Estimates for ideal, clean interfaces

| formula | functional | remark | result |
|---|---|---|---|
| tetragonal Ti2N(110)/cubic Mo(100) | ML-r²SCAN+rVV10 | - | ideal work of separation (W_sep) 4.43 J/m^2 |
| BaF2(111) with a Sr(111) overlayer | ML-r²SCAN+rVV10 | this method failed a lab check: a work of adhesion's change between two substrates | separation work 0.53 J/m^2 |
| hexagonal V2AlC(0001)/tetragonal MgSiAs2(001) | ML-r²SCAN+rVV10 | this method failed a lab check: work of separation | ideal work of separation (W_sep) 3.08 J/m^2 |
| hexagonal Hf(10-11)/trigonal BaMg2Sb2(0001) | ML-r²SCAN+rVV10 | this method failed a lab check: work of separation | ideal work of separation (W_sep) 1.72 J/m^2 |